Estimated by a model fitted to DFT

Crystal, Functional, Remark, Work of separation (WoS) [J/m2]
orthorhombic YGe(001) with a hexagonal Dy(0001) overlayer, estimated r2SCAN+rVV10, -, 2
hexagonal YGa2(11-20) with an orthorhombic Y3Ge4(001) overlayer, estimated r2SCAN+rVV10, -, 1.8
cubic ErNiSb(110) with a tetragonal CoGa3(001) overlayer, estimated r2SCAN+rVV10, this method failed a lab check: work of separation, 2.3
L12 ScRh3(100) with a cubic VN(100) overlayer, estimated r2SCAN+rVV10, -, 2.9
I-42d CaGeN2(100) on P-3m1 SrMg2N2(10-11), estimated r2SCAN+rVV10, -, 1.3
cubic InP(111)A with a hexagonal Tc(0001) overlayer, estimated r2SCAN+rVV10, this method failed a lab check: work of separation, 3.3
cubic AlP(110) with a trigonal Ag2F(10-10) overlayer, estimated r2SCAN+rVV10, this method failed a lab check: work of separation, 2.4
Fdd2 PdF4(010) on Pbcn AlTaO4(010), estimated r2SCAN+rVV10, -, 1.1
rhombohedral FeBO3(10-11) with a rhombohedral GaBO3(10-11) overlayer, estimated r2SCAN+rVV10, -, 1.1
hexagonal Nb2GaC(0001) with a hcp Er(0001) overlayer, estimated r2SCAN+rVV10, -, 3.6
Fd-3m Ge(110) on Fm-3m NaBr(110), estimated r2SCAN+rVV10, -, 0.5
orthorhombic CaSO4(010) with a rhombohedral RbHoO2(0001) overlayer, estimated r2SCAN+rVV10, -, 0.2
orthorhombic Ag2GeS3(110) with a cubic SnTe(110) overlayer, estimated r2SCAN+rVV10, -, 0.4
cubic YMg(110) with a body-centered cubic Na(110) overlayer, estimated r2SCAN+rVV10, -, 0.8
P6/mmm LaGa2(0001) on P4/mmm TiAl(001), estimated r2SCAN+rVV10, -, 3.7
trigonal SrMg2Bi2(10-11) with a face-centered cubic Pt(100) overlayer, estimated r2SCAN+rVV10, this method failed a lab check: work of separation, 2.5